CaTl2S4 [R-3m], (0001) face
functional: ML-r2SCAN+rVV10
ionization potential (IP): 6.30 eV

Cs2Li3AlO4 [Ibam], (211) surface
functional: ML-r²SCAN
surface energy per unit area: 0.52 J/m²